Surrogate-model predictions

Compound & Space group & Case & Functional & Remark & Transition level above valence band (+1/0) [eV] \\
\hline
zinc-blende AlAs & F-43m & Sr on Al's site next to a vacancy of Al & estimated HSE06 hybrid DFT & shallow levels aren't counted & 0.42 \\